Learned estimates of DFT results for possibly hypothetical materials (not calculations):

[ML-r2SCAN meta-GGA] Hf15SnO32 (P1), (010) surface: ionization energy = 7.11 eV